Surrogate-model predictions

Task: estimate the surrogate r²SCAN+rVV10 result for Ce(001) on TiO2(001) (anatase structure) (remark: this method failed a lab check: a work of adhesion's change between two substrates).
Answer: W_sep 2.55 J/m^2

Task: estimate the surrogate r²SCAN+rVV10 result for ZrRu(110)/AlAs(110) (remark: this method failed a lab check: work of separation).
Answer: W_sep 2.68 J/m^2

Task: estimate the surrogate r²SCAN+rVV10 result for Ti₃SiC₂(0001)/SrCaSn(100) (remark: this method failed a lab check: work of separation).
Answer: W_sep 1.88 J/m^2

Task: estimate the surrogate r²SCAN+rVV10 result for R-3c Ga2O3(10-11) on P-31m Li2ZrF6(10-10).
Answer: W_sep 0.8 J/m^2

Q: What does surrogate r²SCAN+rVV10 give for CdCl₂(0001)/ZnSe(111)A?
A: The W_sep is 0.29 J/m^2.

Task: estimate the surrogate r²SCAN+rVV10 result for Hf(0001) on ThO2(111) (fluorite structure) (remark: this method failed a lab check: a work of adhesion's change between two substrates).
Answer: W_sep 1.64 J/m^2

Task: estimate the surrogate r²SCAN+rVV10 result for In(110)/Pd₂Si(0001).
Answer: W_sep 2.2 J/m^2

Q: What does surrogate r²SCAN+rVV10 give for As₂Te₃(001)/CuGaS₂(110)?
A: The W_sep is 0.34 J/m^2.

Q: What does surrogate r²SCAN+rVV10 give for Hf₂Te(100)/Ta₃N₅(001) (remark: this method failed a lab check: work of separation)?
A: The W_sep is 2.49 J/m^2.

Task: estimate the surrogate r²SCAN+rVV10 result for SrRuO₃(010)/Cu₆Sn₅(001).
Answer: W_sep 1.71 J/m^2

Q: What does surrogate r²SCAN+rVV10 give for P6422 TaSi2(10-10) on Fm-3m LaH2(110)?
A: The W_sep is 2.03 J/m^2.

Task: estimate the surrogate r²SCAN+rVV10 result for the CuAu(101)/NbC(001) interface (remark: this method has passed no lab check, and failed one on pairs that react).
Answer: W_sep 1.95 J/m^2

Q: What does surrogate r²SCAN+rVV10 give for BiInO₃(010)/Ca₂SnO₄(010)?
A: The W_sep is 1.71 J/m^2.

Q: What does surrogate r²SCAN+rVV10 give for PdSi(111)/In(001)?
A: The W_sep is 1.85 J/m^2.

Q: What does surrogate r²SCAN+rVV10 give for SrBiO₃(011)/Si(111)?
A: The W_sep is 2.09 J/m^2.

Task: estimate the surrogate r²SCAN+rVV10 result for Pd(111)/AlN(10-10) (remark: this method failed a lab check: work of separation).
Answer: W_sep 2.58 J/m^2

Task: estimate the surrogate r²SCAN+rVV10 result for P213 CoSi(100) on Fd-3m PrMg2(111).
Answer: W_sep 2.9 J/m^2

Q: What does surrogate r²SCAN+rVV10 give for Pnma PdSi(101) on Pm-3m RuAl(110)?
A: The W_sep is 3.68 J/m^2.

Task: estimate the surrogate r²SCAN+rVV10 result for P6/mmm YB2(11-20) on P-6m2 TaN(10-11).
Answer: W_sep 4.19 J/m^2

Q: What does surrogate r²SCAN+rVV10 give for Y₃Ge₄(001)/AlP(110) (remark: this method failed a lab check: work of separation)?
A: The W_sep is 1.78 J/m^2.

Task: estimate the surrogate r²SCAN+rVV10 result for ZrTe(10-10)/Ti₃AlC₂(0001).
Answer: W_sep 2.68 J/m^2

Q: What does surrogate r²SCAN+rVV10 give for the Ru(0001)/Si-terminated Mo₅Si₃(110) interface (remark: this method has passed no lab check, and failed one on pairs that react)?
A: The W_sep is 4.43 J/m^2.

Task: estimate the surrogate r²SCAN+rVV10 result for HoMg(100)/Al(110).
Answer: W_sep 2.5 J/m^2

Task: estimate the surrogate r²SCAN+rVV10 result for Pnma NiSi(001) on P6/mmm NbB2(0001).
Answer: W_sep 4.4 J/m^2